Neural-network predictions for known or invented materials (not calculations)

Crystal & Space group & Case & Functional & Result \\
\hline
Ga2Cu12Sb2AsAu & F-43m & - & ML-r²SCAN & daylight transmittance of a 10 nm film 20.9 % \\
tetragonal Co4Ru6Sb2Sc3 & P4/nmm, tetragonal & - & ML-r²SCAN & elastic modulus c44 84.0 GPa \\
tetragonal AuPd2Y2 & P4/mbm, tetragonal & - & ML-r²SCAN & DOS(EF) 0.621 per eV per atom \\
tetragonal CuGe4Ir3La2 & P-4m2, tetragonal & - & ML-r²SCAN & reflectivity at 550 nm 43.8 % \\
triclinic Cr2O8Sr3Y & P1, triclinic & - & ML-r2SCAN+U & vibrational free energy at 298 K 29 meV per atom \\
orthorhombic Ba5Nb4O15 & Pnma, orthorhombic & evaluated at temperature T = 300 K & ML-r²SCAN & median heat-carrier speed 2.45 km s⁻¹ \\
rhombohedral C2GeV4Zn & R-3m, rhombohedral & - & ML-r²SCAN & CIELAB lightness 76.9 \\
rhombohedral Ga3MoO6 & R-3, rhombohedral & neutral Mo vacancy defect, Mo-rich limit & ML-r2SCAN+U & Δμ_tot 2.03 μB \\
trigonal F6GaHgTl & P312, trigonal & - & ML-r²SCAN & universal anisotropy index A^U 2.05 \\
trigonal ordered CdGaAlAs2Se0.5S0.5 & P3m1, trigonal & - & ML-HSE & net spin moment 0.000 μB per atom \\
Sc2SeSCl2 & P2/c & - & ML-r²SCAN & vibrational free energy at 1000 K -364 meV per atom \\
orthorhombic Cu3I13Li6Zn2 & Cmc21, orthorhombic & - & ML-r²SCAN & net spin moment 0.000 μB per atom \\
orthorhombic HfNiSi & Pnma, orthorhombic & - & ML-r²SCAN & absorptive part of the interband relative permittivity at 3 eV 14.0 \\
hexagonal NPPt2 & P63/mmc, hexagonal & - & ML-r²SCAN & hyperbolic bandwidth 0.000 eV \\
orthorhombic CoNb14Pd & Cmmm, orthorhombic & - & ML-r²SCAN & absorptive part of the interband relative permittivity at 0.5 eV 141 \\
rhombohedral Ba4NiS5 & R-3m, rhombohedral & evaluated at temperature T = 300 K & ML-r2SCAN+rVV10 & volumetric heat capacity at constant volume 1.39 MJ/(m³ K) \\
monoclinic Ga5HoYZn8 & C2/m, monoclinic & - & ML-r²SCAN & 700–1350 nm absorption cross section per volume of a sphere in water in the small-particle limit 3.09 μm²/μm³ \\
defect chalcopyrite magnesium gallium selenide & - & - & ML-r2SCAN+rVV10 & bulk modulus 40 GPa \\
monoclinic BiP2SeY4 & P2/m, monoclinic & - & ML-r2SCAN+rVV10 & Debye-averaged speed of sound 3.35 km s⁻¹ \\
monoclinic LaO6Ra2Sb & C2/m, monoclinic & - & ML-HSE & estimated smallest direct gap including spin–orbit coupling (SOC) 5.60 eV \\
cubic Au7Sn16Ti6 & Fm-3m, cubic & - & ML-r2SCAN+rVV10 & crystal binding energy relative to isolated atoms 3.96 eV per atom \\
La6PtGe5 & Cmmm & - & ML-r²SCAN & resistivity × MFP, worst axis 67 ×10⁻¹⁶ Ω m² \\
triclinic Ba2S6TaV & P-1, triclinic & - & ML-r2SCAN+rVV10 and r2SCAN & absolute infrared intensity of the most intense band 1483 km/mol \\
CuSiS3 & C2/m & - & ML-r2SCAN+rVV10 & reflectivity at 650 nm 18.5 % \\